These calculated values have been blurred a little, so none is exact.

Checked the approximate r²SCAN binding energy (positive if they attract) (Cl_O(+1) + In_Zn(+1) → Cl_O–In_Zn(+2)) for a Cl substitutional on O paired with an In substitutional on Zn in B4 zinc monoxide and got -0.98 eV.
With approximate r²SCAN+rVV10 with HSE06 band edges, the valence offset (film less substrate) for the HfS2(0001) (P-3m1)/PbS(111) (Fm-3m) interface is about -1.91 eV.
Note on migration of the Nb_{Ag}–Va_{Ag} pair in metallic silver (Ag) (Fm-3m, no. 225, fcc): top of the highest hop in which the guest moves with approximate r²SCAN is 1.2 eV.
According to approximate r²SCAN, the segregation energy (from the interior of InP) for the B-on-Al or B-on-In substitutional defect at the interface of In0.5Al0.5As on (001) InP (sheet concentration of 0.72×10¹⁴ atoms/cm²) equals about -0.08 eV.
The table lists the approximate HSE06 with spin–orbit coupling hole barrier from the first layer into the second for the In0.8125Al0.1875As0.875Sb0.125/GaSb interface, (001) orientation, at the in-plane lattice constant of GaSb as about -0.69 eV.
